# ML estimates for known or invented materials (not simulated directly)

At the ML-r2SCAN+rVV10 level, Fd-3m LaPt2 (110) with a P-3m1 MgCl2 (0001) overlayer (remark: this method failed a lab check) shows an interfacial work of separation of 0.38 J m⁻².
At the ML-r2SCAN+rVV10 level, R-3m GaGeTe (0001) with an I4/m XeIF7 (001) overlayer (remark: this method failed a lab check) shows an interfacial work of separation of 0.15 J m⁻².
According to ML-r2SCAN+rVV10, P6_3mc InN (0001)A with a P4_2/mnm TaO2 (100) overlayer (remark: this method failed a lab check) has an interfacial work of separation of 2.40 J m⁻².
At the ML-r2SCAN+rVV10 level, I4/m Hf5Te4 (110) with a Pm-3m NdHg (110) overlayer (remark: this method failed a lab check) shows an interfacial work of separation of 1.34 J m⁻².
According to ML-r2SCAN+rVV10, R-3m MoO2F2 (0001) with a Pnnm RuAs2 (001) overlayer (remark: this method failed a lab check) has an interfacial work of separation of 0.66 J m⁻².
According to ML-r2SCAN+rVV10, P6_3/mmc Dy (0001) with a Pbca HfO2 (010) overlayer (remark: this method failed a lab check) has an interfacial work of separation of 3.11 J m⁻².
According to ML-r2SCAN+rVV10, Pnma Li3PO4(100) on P42/mnm TaO2(110), fit 3 (remark: this method failed a lab check) has an interfacial work of separation of 0.89 J m⁻².
At the ML-r2SCAN+rVV10 level, P4/mmm CoPt(101) on P21/m TiS3(001) (remark: this method failed a lab check) shows an interfacial work of separation of 1.45 J m⁻².
According to ML-r2SCAN+rVV10, P-43m Cu3VSe4 (110) with a P4/nmm PrOBr (001) overlayer, coincidence cell 2 (remark: this method failed a lab check) has an interfacial work of separation of 0.37 J m⁻².
According to ML-r2SCAN+rVV10, Fd-3m NdPt2(111) on R-3c Ni3C(10-14) (remark: this method failed a lab check) has an interfacial work of separation of 3.71 J m⁻².
At the ML-r2SCAN+rVV10 level, R-3m Ti5Al2C3 (0001) with a Pm-3m TmTl (100) overlayer (remark: this method failed a lab check) shows an interfacial work of separation of 3.21 J m⁻².
According to ML-r2SCAN+rVV10, Pmn2_1 AgCu2PS4 (010) with a Fm-3m NaBr (110) overlayer (remark: this method failed a lab check) has an interfacial work of separation of 0.32 J m⁻².